Surrogate-model predictions

[ML-estimated HSE06] polar orthorhombic HfO2, K_i-K_i pair (remark: shallow levels aren't counted): 0/-1 charge-state transition energy above the VBM = 5.83 eV
[ML-estimated HSE06] bulk 2H-MoS2, nearest-neighbor pair of a vacant S site and a Ga_S substitution (remark: shallow levels aren't counted): ε(-1/-2) − E_V = 1.23 eV